Estimated by a model fitted to DFT

Pm-3m BaNbO3(111) on a Fm-3m SrCl2(111) substrate
functional: ML-estimated r2SCAN+rVV10
remark: this method failed a lab check: work of separation
ideal work of separation: 0.68 J/m²

P-6m2 NbN(10-12) on a P4mm BaTiO3(100) substrate
functional: ML-estimated r2SCAN+rVV10
remark: this method failed a lab check: work of separation
ideal work of separation: 3 J/m²